- orthorhombic Ga5TiZr6 in Cmmm: ML-r2SCAN atomization energy per atom 4.96 eV per atom